Rough figures, taken from calculations and perturbed at random

w-AlN, Ga_Al-O_N complex; approximate HSE06; transition level above valence band (+1/-1) 4.78 eV